crystal & symmetry & case & functional & remark & result \\
\hline
Ca$_2$ScSbO$_6$(010) surface & P2$_1$/m & from the bulk band edges & ML-r2SCAN & - & ionization potential (IP) 5.92 eV \\
Y$_3$AlS$_6$ & C2/m & - & ML-r2SCAN & - & static ε$_r$ 16.2 \\
ScTa$_2$TiO$_8$ & P2$_1$ & - & ML-r2SCAN & - & estimated VBM–CBM gap 0.48 eV \\
NdLuFe$_2$O$_6$ & P222$_1$ & - & ML-r2SCAN & - & clamped-ion permittivity ε$_∞$ computed with the r2SCAN functional 5.78 \\
K$_2$MnSn$_3$O$_8$ & R3m & - & ML-r2SCAN+U & - & E$_{form}$ -1.94 eV/atom \\
MgGeP2 & I-42d & Ge on Mg's site & ML-HSE06 & further charges may be stable & (0/1+) charge transition level above the VBM 1.35 eV \\
AlGaAs$_2$(110)–TiSi$_2$ interface & - & - & ML-r2SCAN & - & interfacial energy per unit area (γ$_{int}$) 1.25 J m⁻² \\
amorphous Si72Al15P13 oxide & - & - & ML-r2SCAN+rVV10 & a learned potential made the glass & elastic modulus (E) 67 GPa \\
KMgAlB26C6N20 & P312 & (0001) surface & ML-r2SCAN & - & specific surface energy 0.14 J m⁻² \\
film of KBiS$_2$(11-20) [R-3m] on NbRuSb(110) [F-43m], coincidence cell 3 & - & - & ML-r2SCAN+rVV10 with HSE06 band edges & - & ΔE$_v$ (film relative to the substrate) -1.59 eV \\
BaMg$_3$Al$_2$As$_2$O$_{13}$ & Pm-3m & - & ML-r2SCAN & - & estimated VBM–CBM gap 2.01 eV \\
Cs$_2$PuZrHg$_2$Se$_6$ & P1 & - & ML-r2SCAN+rVV10 & - & hole effective mass m$_p$* 2.11 m0 \\
Cu(110) [Fm-3m] on ErAs(100) [Fm-3m] & - & - & ML-r2SCAN+rVV10 & this method failed a lab check & ideal work of separation 1.94 J m⁻² \\
interface of Al$_{0.875}$Ga$_{0.125}$As with In$_{0.375}$Ga$_{0.625}$As on InP(001) & - & - & ML-HSE06 + spin-orbit coupling & this method failed a lab check & ΔE$_c$ (second layer relative to the first layer) -0.64 eV \\
KAlTe$_6$Mo$_5$O$_{29}$ & P3m1 & - & ML-r2SCAN & - & static ε$_r$ 17.9 \\
AlP(001)–Cr$_3$Ge interface & - & - & ML-r2SCAN & - & interfacial energy per unit area (γ$_{int}$) 1.71 J m⁻² \\